formula  space group  case  theory  remark  result
MgAs2  I4122  C_{As} center, Δμ at the growth limit of lowest defect ΔHf  ML-r2SCAN with HSE06 band edges  further charges may be stable  formation energy with the Fermi level at midgap 3.29 eV
Ag2ScAlO4  P-3m1  Na on Sc's site, in the growth that favours it most  ML-r2SCAN with HSE06 band edges  further charges may be stable  formation energy with the Fermi level at midgap 1.06 eV
La2ScCrSe6  P21/c  As_{Se} center  an ML model of the study of a defect (r2SCAN, against HSE06's band edges)  further charges may be stable  E_form (mid-gap Fermi level, growth conditions favoring the defect) 1.01 eV
ZnSc2Se4  Pnma  interstitial Fe  an ML model of the study of a defect (r2SCAN+rVV10, against HSE06's band edges)  further charges may be stable  E_form (mid-gap Fermi level, growth conditions favoring the defect) 1.38 eV
LaGaO3  Pnma  Mg_{La} center, Δμ at the growth limit of lowest defect ΔHf  ML-r2SCAN with HSE06 band edges  further charges may be stable  formation energy with the Fermi level at midgap 1.13 eV
BaIn2O4  P21/c  Si_{In} center, Δμ at the growth limit of lowest defect ΔHf  ML-r2SCAN with HSE06 band edges  further charges may be stable  formation energy with the Fermi level at midgap 0.07 eV
In6MoO12  R-3  Ni_{In} center  an ML model of the study of a defect (r2SCAN, against HSE06's band edges)  further charges may be stable  E_form (mid-gap Fermi level, growth conditions favoring the defect) 1.05 eV
TiO2  P21/c  Hf_{Ti} center, Δμ at the growth limit of lowest defect ΔHf  ML-r2SCAN with HSE06 band edges  further charges may be stable  formation energy with the Fermi level at midgap 0.44 eV